Estimates, from a fitted model

For each compound: ML-estimated ionization energy [electron-volts]; ML-estimated Young modulus [GPa]; ML-estimated maximum zone-centre phonon frequency [cm^-1]; ML-estimated band gap [electronvolts]
Er2SrS4 (space group Fd-3m, #227) | 5.94 83 310 2.95
CdGe1.4H2C0.6BrN3 (space group P2_1/c, #14) | 6.94 43.1 2600 3.35
BN0.99O0.01 | 6.85 788 1200 6.14
SnRbCl3 (space group Pm-3m, #221) | 6.21 25.7 100 2.83
GaSr3Br9 | 7.43 26.2 220 4.54
CuFSeSn | 5.15 53 280 1.56
AgBaSF | 5.04 71 290 2.79
C10H4Te5N2 | 5.15 19.6 3400 1.23
Tl6AgSeI5 | 5.66 21.5 130 1.90
Cu3Dy4C3S7O5 | 5.95 75 1300 2.62
K2NaTbSb2 | 2.23 36.0 200 0.85
CH6NGeBr3 | 6.24 13.3 2900 2.85
PbS2 (space group P4_2/mnm, #136) | 5.09 60 470 1.07
V3Fe0.9Ni0.1S6 | 5.87 113 410 0.43
AuAgS2 | 6.01 34.1 330 0.92
Te0.94Zr0.06 | 4.99 39.6 180 0.29
ZrS1.76Se0.24 | 6.78 63 340 1.52
CeSb2H15C5F4 | 5.95 16.6 3100 2.99
CaLiP | 4.23 98 400 2.27
Zn0.5Sn1.5N2 | 5.16 172 650 1.31
CH6NSnI2.98Cl0.02 | 5.28 15.0 2700 1.19
AlHWCl2O3 | 7.01 64 2000 2.76
La3Y3B2N8 | 4.00 171 1200 2.28
CuC4NO7 | 7.78 31.2 2200 2.97